Estimates, from a fitted model

The ML-estimated fundamental gap of Sr2Ni0.77Zn0.23TeO6 takes the value 3.87 eV.

The ML-estimated static dielectric constant of CaYGaO4 (I4/mmm) takes the value 8.7.

The ML-estimated c-axis length of YRhPb (P-62m) takes the value 3.08 Å.

The ML-estimated atomic volume Ω of MgC2Se2O6F6 takes the value 13.27 Å³ per atom.